Surrogate-model predictions

With estimated r2SCAN+rVV10, we obtain for P3_121 Te(10-10) with a Fm-3m YB12(110) overlayer (remark: this method failed a lab check: work of separation) a separation work of 1.5 J/m^2.
With estimated r2SCAN+rVV10, we obtain for Cmcm Pd3Te2(110) with an I4/mmm Y2BiO2(101) overlayer a separation work of 1.5 J/m^2.
Calculations on P-6m2 WC(11-20) on Pm-3m PrB6(111) with estimated r2SCAN+rVV10 yield a separation work of 3.4 J/m^2.
With estimated r2SCAN+rVV10, we obtain for Pm-3m TiRu(110) with an I4/mmm In(101) overlayer a separation work of 2.8 J/m^2.
With estimated r2SCAN+rVV10, we obtain for Cmcm NiB(010) with a P6/mmm ScB2(11-20) overlayer a separation work of 3.8 J/m^2.
Calculations on I-42m Cu2HgGeS4(001) with a P6_3mc MoN(10-10) overlayer with estimated r2SCAN+rVV10 (remark: this method failed a lab check: work of separation) yield a separation work of 1.4 J/m^2.
Calculations on Pm-3m PrCd(100) with an Im-3m Li(110) overlayer with estimated r2SCAN+rVV10 yield a separation work of 1.4 J/m^2.
Calculations on I4/mmm Gd2BiO2(001) with a Pm-3m AuZn(100) overlayer with estimated r2SCAN+rVV10 yield a separation work of 2.5 J/m^2.
Calculations on Fd-3m LaRh2(111) with a Fm-3m Au(111) overlayer with estimated r2SCAN+rVV10 yield a separation work of 2.8 J/m^2.
Calculations on P42/mnm RuO2(110) on Pm-3m ZrRh3(100) with estimated r2SCAN+rVV10 yield a separation work of 3.5 J/m^2.
With estimated r2SCAN+rVV10, we obtain for F-43m CdTe(110) with an Im-3m Ta(110) overlayer (remark: this method failed a lab check: work of separation) a separation work of 1.9 J/m^2.
Calculations on I-43d Cu15Si4(100) with an I4/mmm Mn2Au(001) overlayer with estimated r2SCAN+rVV10 yield a separation work of 2.9 J/m^2.
Calculations on P4_2/mnm ZnF2(100) with a Pn-3m SiC2N4(100) overlayer with estimated r2SCAN+rVV10 yield a separation work of 1.2 J/m^2.
Calculations on P6_3mc GaN(10-10) with a Fd-3m LaRh2(111) overlayer with estimated r2SCAN+rVV10 (remark: this method failed a lab check: work of separation) yield a separation work of 2.3 J/m^2.
With estimated r2SCAN+rVV10, we obtain for Pm-3m LaZn(100) with a Pnma TiSi(110) overlayer a separation work of 2.5 J/m^2.
With estimated r2SCAN+rVV10, we obtain for Im-3m Fe(110) on Pm-3m Mg3NF3(100) (remark: this method failed a lab check: work of separation) a separation work of 1.3 J/m^2.
With estimated r2SCAN+rVV10, we obtain for P63/mmc K3As(0001) on R-3 ZnTiO3(0001) a separation work of 1 J/m^2.
Calculations on Pm-3m BaNbO3(110) with a P6_422 TaSi2(10-10) overlayer with estimated r2SCAN+rVV10 yield a separation work of 1.9 J/m^2.
With estimated r2SCAN+rVV10, we obtain for P63/mmc Sr(10-10) on Pm-3m LiTl(100) a separation work of 1.3 J/m^2.
Calculations on an Ir(001)/Nb-terminated aluminium diboride-type NbB2(0001) stack with estimated r2SCAN+rVV10 (remark: this method has passed no lab check, and failed one on pairs that react) yield an ideal work of separation (W_sep) of 7.2 J/m^2.
With estimated r2SCAN+rVV10, we obtain for a Pt3Sn(111)/ζ-Fe2N-type Mo2C(110) stack (remark: this method has passed no lab check, and failed one on pairs that react) an ideal work of separation (W_sep) of 3.8 J/m^2.
With estimated r2SCAN+rVV10, we obtain for Fm-3m LaMg3(111) on I4/mmm MoSi2(110) a separation work of 2.4 J/m^2.
Calculations on Pm-3m Ca3PN(110) with a P6_3/mmc Mg(0001) overlayer with estimated r2SCAN+rVV10 (remark: this method failed a lab check: work of separation) yield a separation work of 0.7 J/m^2.
With estimated r2SCAN+rVV10, we obtain for Fm-3m Pt(100) with a Cmcm Pd3Te2(021) overlayer a separation work of 2.9 J/m^2.